Neural-network predictions (not first-principles results).

the BiScO3–SrHfO3 heterointerface on KTaO3(001) was studied in an ML model of a dielectric-dependent hybrid + spin-orbit coupling (remark: this method failed a lab check), where its valence band offset of BiScO3 with respect to SrHfO3 equals 1.28 eV.
the Sr0.5Ba0.5ZrO3–Na0.5K0.5TaO3 heterointerface on SrTiO3(001) was studied in an ML model of a dielectric-dependent hybrid + spin-orbit coupling (remark: this method failed a lab check), where its valence band offset of Ba0.5Sr0.5ZrO3 with respect to K0.5Na0.5TaO3 equals -0.05 eV.
Within an ML model of a dielectric-dependent hybrid + spin-orbit coupling, the NaTaO3–YScO3 heterointerface on NdGaO3(001) (remark: this method failed a lab check) is found to have a valence band offset of NaTaO3 with respect to YScO3 of -0.35 eV.
Within an ML model of a dielectric-dependent hybrid + spin-orbit coupling, the LaScO3–KTaO3 heterointerface on LaAl0.75In0.25O3(001) (remark: this method failed a lab check) is found to have a valence band offset of LaScO3 with respect to KTaO3 of 0.30 eV.
the SrTi0.5Zr0.5O3–Pb0.5Sr0.5TiO3 heterointerface on SrTiO3(001) was studied in an ML model of a dielectric-dependent hybrid + spin-orbit coupling (remark: this method failed a lab check), where its valence band offset of SrZr0.5Ti0.5O3 with respect to Sr0.5Pb0.5TiO3 equals -1.33 eV.
Within an ML model of a dielectric-dependent hybrid + spin-orbit coupling, the β-Ga1.5In0.5O3–β-In0.25Al0.75GaO3 heterointerface on β-AlGaO3(−201) (remark: this method failed a lab check) is found to have a valence band offset of β-In0.5Ga1.5O3 with respect to β-Al0.75In0.25GaO3 of 0.29 eV.
Within an ML model of a dielectric-dependent hybrid + spin-orbit coupling, SrHf0.75Ti0.25O3/KNbO3 on K0.5Na0.5NbO3(001) (remark: this method failed a lab check) is found to have a valence band offset of SrHf0.75Ti0.25O3 with respect to KNbO3 of -0.24 eV.
the KNbO3–Ca0.5Ba0.5TiO3 heterointerface on PrScO3(001) was studied in an ML model of a dielectric-dependent hybrid + spin-orbit coupling (remark: this method failed a lab check), where its valence band offset of KNbO3 with respect to Ba0.5Ca0.5TiO3 equals -0.04 eV.
β-Al1.25In0.25Ga0.5O3/β-Al0.75Ga1.25O3 on β-Ga2O3(001) was studied in an ML model of a dielectric-dependent hybrid + spin-orbit coupling (remark: this method failed a lab check), where its valence band offset of β-Al1.25In0.25Ga0.5O3 with respect to β-Al0.75Ga1.25O3 equals -0.16 eV.
the Ca0.5Ba0.5ZrO3–PbZrO3 heterointerface on PbZrO3(001) was studied in an ML model of a dielectric-dependent hybrid + spin-orbit coupling (remark: this method failed a lab check), where its valence band offset of Ba0.5Ca0.5ZrO3 with respect to PbZrO3 equals -1.21 eV.
the β-Al1.5In0.25Ga0.25O3–β-In0.25Al0.75GaO3 heterointerface on β-Al0.25In0.25Ga1.5O3(010) was studied in an ML model of a dielectric-dependent hybrid + spin-orbit coupling (remark: this method failed a lab check), where its valence band offset of β-Al1.5In0.25Ga0.25O3 with respect to β-Al0.75In0.25GaO3 equals -0.21 eV.
Within an ML model of a dielectric-dependent hybrid + spin-orbit coupling, the LaSc0.25Al0.75O3–LaAlO3 heterointerface on SrTiO3(001) (remark: this method failed a lab check) is found to have a valence band offset of LaAl0.75Sc0.25O3 with respect to LaAlO3 of -0.06 eV.
the β-In0.5Al0.5GaO3–β-Ga1.75In0.25O3 heterointerface on β-Ga2O3(−201) was studied in an ML model of a dielectric-dependent hybrid + spin-orbit coupling (remark: this method failed a lab check), where its valence band offset of β-Al0.5In0.5GaO3 with respect to β-In0.25Ga1.75O3 equals 0.27 eV.
the β-AlGa0.75In0.25O3–β-AlGaO3 heterointerface on β-Al0.75Ga1.25O3(−201) was studied in an ML model of a dielectric-dependent hybrid + spin-orbit coupling (remark: this method failed a lab check), where its valence band offset of β-AlIn0.25Ga0.75O3 with respect to β-AlGaO3 equals 0.22 eV.
Within an ML model of a dielectric-dependent hybrid + spin-orbit coupling, the La0.5Bi0.5Sc0.75In0.25O3–LaY0.75Sc0.25O3 heterointerface on LaInO3(001) (remark: this method failed a lab check) is found to have a valence band offset of La0.5Bi0.5Sc0.75In0.25O3 with respect to LaSc0.25Y0.75O3 of 0.59 eV.
Within an ML model of a dielectric-dependent hybrid + spin-orbit coupling, LaAl0.5Y0.5O3/Ba0.5Sr0.5Hf0.25Ti0.75O3 on Sr0.5Pb0.5Hf0.75Sn0.25O3(001) (remark: this method failed a lab check) is found to have a valence band offset of LaAl0.5Y0.5O3 with respect to Ba0.5Sr0.5Hf0.25Ti0.75O3 of -0.25 eV.
Within an ML model of a dielectric-dependent hybrid + spin-orbit coupling, the β-Al1.25In0.25Ga0.5O3–β-Ga0.5Al1.5O3 heterointerface on β-Al0.75Ga1.25O3(001) (remark: this method failed a lab check) is found to have a valence band offset of β-Al1.25In0.25Ga0.5O3 with respect to β-Al1.5Ga0.5O3 of 0.14 eV.
Within an ML model of a dielectric-dependent hybrid + spin-orbit coupling, the YInO3–KNbO3 heterointerface on KTaO3(001) (remark: this method failed a lab check) is found to have a valence band offset of YInO3 with respect to KNbO3 of -0.01 eV.
Within an ML model of a dielectric-dependent hybrid + spin-orbit coupling, the β-Ga0.5Al1.5O3–β-In0.5Al1.5O3 heterointerface on β-Ga2O3(001) (remark: this method failed a lab check) is found to have a valence band offset of β-Al1.5Ga0.5O3 with respect to β-Al1.5In0.5O3 of -0.04 eV.
Within an ML model of a dielectric-dependent hybrid + spin-orbit coupling, the β-Al0.5In0.25Ga1.25O3–β-Al1.25In0.5Ga0.25O3 heterointerface on β-Al0.75Ga1.25O3(−201) (remark: this method failed a lab check) is found to have a valence band offset of β-Al0.5In0.25Ga1.25O3 with respect to β-Al1.25In0.5Ga0.25O3 of 0.04 eV.
Within an ML model of a dielectric-dependent hybrid + spin-orbit coupling, β-Al0.75In0.5Ga0.75O3/β-Al1.25In0.5Ga0.25O3 on β-Ga2O3(−201) (remark: this method failed a lab check) is found to have a valence band offset of β-Al0.75In0.5Ga0.75O3 with respect to β-Al1.25In0.5Ga0.25O3 of 0.20 eV.
LaAl0.5Sc0.5O3/KNbO3 on SrHfO3(001) was studied in an ML model of a dielectric-dependent hybrid + spin-orbit coupling (remark: this method failed a lab check), where its valence band offset of LaAl0.5Sc0.5O3 with respect to KNbO3 equals -0.32 eV.
the β-AlGaO3–β-AlGa0.75In0.25O3 heterointerface on β-In0.25Ga1.75O3(010) was studied in an ML model of a dielectric-dependent hybrid + spin-orbit coupling (remark: this method failed a lab check), where its valence band offset of β-AlGaO3 with respect to β-AlIn0.25Ga0.75O3 equals 0.09 eV.
YInO3/LaGa0.25Sc0.75O3 on Ca0.5Pb0.5HfO3(001) was studied in an ML model of a dielectric-dependent hybrid + spin-orbit coupling (remark: this method failed a lab check), where its valence band offset of YInO3 with respect to LaGa0.25Sc0.75O3 equals 0.17 eV.